Cd(0001) on NaTaO3(001) (orthorhombic perovskite type) / ML-r2SCAN+rVV10 (remark: this method failed a lab check) / work of separation: 0.46 J/m²
Au(001) on NaF(110) (rock salt type) / ML-r2SCAN+rVV10 (remark: this method failed a lab check) / work of separation: 0.53 J/m²
CuZn(110) on LiF(110) (rock salt type) / ML-r2SCAN+rVV10 (remark: this method failed a lab check) / work of separation: 0.48 J/m²
Ir(001) on BaO(110) (rock salt type) / ML-r2SCAN+rVV10 (remark: this method failed a lab check) / work of separation: 1.81 J/m²
Ga(010) on TiC(110) (rock salt type) / ML-r2SCAN+rVV10 (remark: this method failed a lab check) / work of separation: 3.23 J/m²
Pd(111) on Ta-terminated TaN(0001) (ε-TaN structure) / ML-r2SCAN+rVV10 (remark: this method failed a lab check) / work of separation: 5.85 J/m²
Rh(001) on N-ended Ta2N(11−21) (ε-Fe2N structure) / ML-r2SCAN+rVV10 (remark: this method failed a lab check) / work of separation: 3.79 J/m²
CoAl(110) on TaN(110) (rock salt structure) / ML-r2SCAN+rVV10 (remark: this method failed a lab check) / work of separation: 3.75 J/m²
CuZn(110) on HfN(110) (rock salt type) / ML-r2SCAN+rVV10 (remark: this method failed a lab check) / work of separation: 2.94 J/m²
Mg(0001) on ZrSiO4(100) (zircon structure) / ML-r2SCAN+rVV10 (remark: this method failed a lab check) / work of separation: 0.79 J/m²
Hf(0001) on Pd2Si(11−21) (Fe2P type) / ML-r2SCAN+rVV10 (remark: this method failed a lab check) / work of separation: 4.00 J/m²
Na(110) on Co-ended CoSi(111) (FeSi structure) / ML-r2SCAN+rVV10 (remark: this method failed a lab check) / work of separation: 1.56 J/m²
Os(0001) on LiGaO2(010) (β-NaFeO2 type) / ML-r2SCAN+rVV10 (remark: this method failed a lab check) / work of separation: 1.69 J/m²
Fe(110) on V-terminated VB2(0001) (aluminium diboride type) / ML-r2SCAN+rVV10 (remark: this method failed a lab check) / work of separation: 5.34 J/m²
Mo(110) on ZrO2(001) (tetragonal zirconia structure) / ML-r2SCAN+rVV10 (remark: this method failed a lab check) / work of separation: 2.17 J/m²
Sr(111) on TaN-terminated Ta2N(11−21) (ε-Fe2N type) / ML-r2SCAN+rVV10 (remark: this method failed a lab check) / work of separation: 1.74 J/m²
Pd(001) on Pd2Si(10−11) (Fe2P type) / ML-r2SCAN+rVV10 (remark: this method failed a lab check) / work of separation: 3.34 J/m²
CuAu(101) on Y2Si2O7(111) (thortveitite type) / ML-r2SCAN+rVV10 (remark: this method failed a lab check) / work of separation: 0.77 J/m²
Cr(110) on YB-ended YB2(11−21) (aluminium diboride structure) / ML-r2SCAN+rVV10 (remark: this method failed a lab check) / work of separation: 3.44 J/m²
Sr(111) on Si-terminated W5Si3(110) (W5Si3 type) / ML-r2SCAN+rVV10 (remark: this method failed a lab check) / work of separation: 2.00 J/m²
AgMg(110) on AlF3(01−12) (rhombohedral trifluoride structure) / ML-r2SCAN+rVV10 (remark: this method failed a lab check) / work of separation: 0.69 J/m²
Al(001) on Ta-terminated Ta2N(10−11) (ε-Fe2N type) / ML-r2SCAN+rVV10 (remark: this method failed a lab check) / work of separation: 3.95 J/m²
Ni(111) on In2O3(01−12) (corundum structure) / ML-r2SCAN+rVV10 (remark: this method failed a lab check) / work of separation: 2.08 J/m²
Cu3Au(111) on Li2SiO3(100) (lithium metasilicate type) / ML-r2SCAN+rVV10 (remark: this method failed a lab check) / work of separation: 0.51 J/m²